# Neural-network predictions for known or invented materials (not first-principles results)

1. GeS2 in I41/acd, Al on Ge's site: ML-r2SCAN+rVV10 with HSE06 band edges (remark: further charges may be stable) charge-state transition level (0/-) referenced to the VBM 1.0 eV
2. AlInS3 in P-4m2, N on S's site: ML-HSE06 (remark: further charges may be stable) charge-state transition level (0/-) referenced to the VBM 0.9 eV
3. InAl2As3 in Cc, Mn on In's site: ML-HSE06 (remark: further charges may be stable) charge-state transition level (0/-) referenced to the VBM 0.2 eV
4. Ca2Sn2AsP3 in C2, C on P's site: ML-DD-RSH-CAM (remark: further charges may be stable) charge-state transition level (0/-) referenced to the VBM 0.4 eV